Output of a DFT surrogate for known or invented materials (not first-principles results).

In3B5As8 (P-4)
functional: ML-HSE06
estimated direct gap E_g^dir: 1.6 eV

monoclinic As3S8ScTl4 (P2_1, monoclinic)
functional: ML-r2SCAN
estimated direct gap E_g^dir: 1.7 eV

orthorhombic potassium zinc scandium telluride KZnScTe3 (Pmc2_1, orthorhombic)
functional: ML-HSE06
estimated direct gap E_g^dir: 1.6 eV

Cs2MgSnS4 (Cmcm)
functional: ML-HSE06
estimated direct gap E_g^dir: 3.4 eV

monoclinic C3O11Rb4U (Cc, monoclinic)
functional: ML-r2SCAN
estimated direct gap E_g^dir: 2.4 eV

Sn2PuCl8 (P1)
functional: ML-HSE06
estimated direct gap E_g^dir: 1.7 eV

Nd2TiO5 (Pnnm)
functional: ML-HSE06
remark: 4f levels left out
estimated direct gap E_g^dir: 5.0 eV

triclinic potassium rubidium lead oxide K6Rb2Pb7O16 (P1, triclinic)
functional: ML-r2SCAN
estimated direct gap E_g^dir: 1.6 eV

rhombohedral praseodymium mercury aluminum oxide PrHg3AlO6 (R3m, rhombohedral)
functional: ML-r2SCAN
remark: 4f levels left out
estimated direct gap E_g^dir: 2.1 eV

monoclinic Ag3I8InK2Na2 (P2/m, monoclinic)
functional: ML-r2SCAN+rVV10
estimated direct gap E_g^dir: 2.3 eV

orthorhombic Cs3Fe3Lu3O17V6 (Pmmn, orthorhombic)
functional: ML-HSE06
estimated direct gap E_g^dir: 1.8 eV

rhombohedral magnesium molybdenum oxide MgMoO3 (R3c, rhombohedral)
functional: ML-HSE06
estimated direct gap E_g^dir: 1.4 eV